Surrogate-model predictions

| crystal | functional | work of separation [J/m²] |
|---|---|---|
| LaBO3(100) (Pnma) on a Gd3BiO3(20-1) (C2/m) substrate | ML-predicted r2SCAN+rVV10 | 1.55 |